These notes report only estimates from a machine-learned model of what the named methods would give, not calculations or measurements. Some random noise has been added.

The predicted work of separation (relaxed, with the impurity staying on whichever surface gives the lower energy) for the Zn(0001)/FeB-type HfSi(111) stack with 3.1 O atoms per square nanometre between the layers (remark: this method has passed no lab check, and failed one on pairs that react), using ML-estimated r2SCAN+rVV10, is 1.0 J/m².
The table lists the ML-estimated HSE06 complex binding energy (sum of the two neutral formation energies minus that of the neutral pair) for zinc-blende CdTe with an interstitial Cl atom sitting right next to interstitial vanadium as 2.55 eV.
Going by ML-estimated r2SCAN+rVV10, the relaxed separation work (lower of the values for leaving the impurity on the film or on the substrate) for Cu(001) on Ta-ended aluminium diboride-type TaB2(0001) with 1/2 ML of S trapped beneath the film (remark: this method has passed no lab check, and failed one on pairs that react) should be about 1.2 J/m2.
ML-estimated HSE06 predicts the stepwise interstitial binding energy for a single Na interstitial attached to the vacancy-dopant cluster SeV in Si (Fd-3m) (remark: all defects neutral) to be about 2.3 eV.
ML-estimated HSE06 predicts the neutral-pair binding energy (positive when the pair is more stable than its separate neutral parts) for a single Ba atom replacing Ge next to an interstitial Nb atom in SiGe to be about 2.9 eV.
The entry for the Yb/SiGe(001) heterointerface hosting one Mn atom in an interstitial position (remark: an idealized interface) records the ML-estimated r2SCAN segregation energy (energy change on moving the dopant from inside the semiconductor to its most stable interface site) as about -2.6 eV.
With the ML-estimated HSE06 functional, the complex binding energy (sum of the two neutral formation energies minus that of the neutral pair) for diamond containing Sb on the C sublattice and Li on the C sublattice as nearest neighbours works out to 9.30 eV.
Estimated relaxed separation energy per unit area for Pd(111) on VB(111) (CrB structure) with N at an areal density of 4.8 nm^-2 where the two meet (remark: this method has passed no lab check, and failed one on pairs that react) (ML-estimated r2SCAN+rVV10): 2.9 J/m².
The value we adopt for the ML-estimated r2SCAN+rVV10 film-substrate work of separation (including relaxation, with the impurity remaining on the surface where it is more stable) of the interface between Cu(001) and C-ended tungsten carbide-type WC(0001) containing O at an areal density of 7.8 nm^-2 (remark: this method has passed no lab check, and failed one on pairs that react) is 2.2 J/m2.
ML-estimated HSE06 predicts the stepwise interstitial binding energy for a single In3V defect in germanium after capturing an extra Na atom between lattice sites (remark: all defects neutral) to be about 0.9 eV.
The predicted interfacial segregation energy (energy at the preferred interface site, taking the semiconductor interior as zero) for the Se_Si substitutional defect at the interface of NiSi2 on Si(110) (remark: an idealized interface), using ML-estimated r2SCAN, is -1.1 eV.
Here the neutral-pair binding energy (positive when the pair is more stable than its separate neutral parts) for a defect pair in SiGe (F-43m) with the Ga-on-Ge substitution next to the Sc interstitial is given by ML-estimated HSE06 as about 1.6 eV.
